A fitted model's guesses for known or invented materials.

ML-DFT-r2SCAN gives Pd3Ga4In9Ti8 (space group #189) a bare intraband plasma frequency ħω_p of 2.20 eV.